ML-DFT-r2SCAN predicts that SrZr(PO4)2 (C2/c) has an electronic zero-frequency reflectivity R(0) of 0.070. ML-r2SCAN and r2SCAN+rVV10 predicts that tungsten difluoride dioxide (WO2F2) (P21/c) has an electronic zero-frequency reflectivity R(0) of 0.088. ML-DFT-r2SCAN predicts that BaSrZn2F8 (I-4) has an electronic zero-frequency reflectivity R(0) of 0.0393. ML-r2SCAN+U and HSE06 gives Sr3Ta2VO9 (P-3m1) an electronic zero-frequency reflectivity R(0) of 0.153. ML-DFT-r2SCAN predicts that C15H10BrNO2 (Cc) has an electronic zero-frequency reflectivity R(0) of 0.078. ML-r2SCAN+U and HSE06 gives Ba5Ge3O12F (P63/m) an electronic zero-frequency reflectivity R(0) of 0.071. ML-DFT-HSE06 predicts that AgInGa4Te8 (C2) has an electronic zero-frequency reflectivity R(0) of 0.254. ML-DFT-r2SCAN gives Ba3(O2)4 (P-1) an electronic zero-frequency reflectivity R(0) of 0.085. ML-DFT-HSE06 gives Mg2SnBi2Se7 (P21/c) an electronic zero-frequency reflectivity R(0) of 0.271. ML-DFT-HSE06 gives Rb6Sn3PdS10 (C2/m) an electronic zero-frequency reflectivity R(0) of 0.107. ML-DFT-r2SCAN predicts that BaLu(TlO3)F2 (P63/m) has an electronic zero-frequency reflectivity R(0) of 0.101. ML-r2SCAN and HSE06 gives Sr2LuSbO6 (P21/c) an electronic zero-frequency reflectivity R(0) of 0.096. ML-r2SCAN and r2SCAN+rVV10 gives BaLaLiTe3 (Cmcm) an electronic zero-frequency reflectivity R(0) of 0.193. ML-DFT-HSE06 gives Zr2Pt2GaSb (I-42d) an electronic zero-frequency reflectivity R(0) of 0.352. ML-r2SCAN+U and PBEsol+U gives Sr4Al6O12S (I-43m) an electronic zero-frequency reflectivity R(0) of 0.0601. ML-r2SCAN+U and HSE06 gives MgSrW2O8 (P1) an electronic zero-frequency reflectivity R(0) of 0.084. ML-DFT-r2SCAN gives KNbB2O6 (Pmn21) an electronic zero-frequency reflectivity R(0) of 0.077. ML-r2SCAN+U and HSE06 gives Li2Mn2CuTe3O13 (Cc) an electronic zero-frequency reflectivity R(0) of 0.111. ML-DFT-HSE06 predicts that silver niobium oxide (AgNbO3) (C2/c) has an electronic zero-frequency reflectivity R(0) of 0.130. ML-DFT-r2SCAN gives LiMgScTeSe2 (R3m) an electronic zero-frequency reflectivity R(0) of 0.190. ML-DFT-HSE06 gives CsDyNiWO6 (P21) an electronic zero-frequency reflectivity R(0) of 0.106. ML-DFT-HSE06 predicts that NiW3Te9 (C2/c) has an electronic zero-frequency reflectivity R(0) of 0.351. ML-DFT-HSE06 predicts that VCrO5 (P-4m2) has an electronic zero-frequency reflectivity R(0) of 0.143. ML-DFT-HSE06 predicts that MnTa3(AsO4)6 (P1) has an electronic zero-frequency reflectivity R(0) of 0.078. ML-DFT-HSE06 gives Mg5(AsO4)3F (C2/m) an electronic zero-frequency reflectivity R(0) of 0.0586. ML-DFT-HSE06 gives La4MgS7 (Cm) an electronic zero-frequency reflectivity R(0) of 0.178. ML-r2SCAN and r2SCAN+rVV10 gives Ag2GdGaSe4 (I-4) an electronic zero-frequency reflectivity R(0) of 0.214. ML-DFT-HSE06 predicts that Sc2OSe2 (C2/m) has an electronic zero-frequency reflectivity R(0) of 0.190. ML-DFT-r2SCAN gives SrAlPC2 (Pnnm) an electronic zero-frequency reflectivity R(0) of 0.201. ML-DFT-r2SCAN gives BaAu2O4 (P3m1) an electronic zero-frequency reflectivity R(0) of 0.153. ML-DFT-HSE06 predicts that C4H5N3O5 (Cmc21) has an electronic zero-frequency reflectivity R(0) of 0.0594. ML-r2SCAN and HSE06 predicts that KZrO2(NO3)3 (C2/c) has an electronic zero-frequency reflectivity R(0) of 0.0459.